Crystal; Symmetry; Theory; Result
Tb₂In₃SbF₁₄; R3̄, no. 148; ML-r2SCAN meta-GGA; electron density of states mass 2.31 m_e
Mg₃Ag₆Ga₂; C2/m, no. 12; ML-r2SCAN meta-GGA; interband ε2 (0.5 eV) 94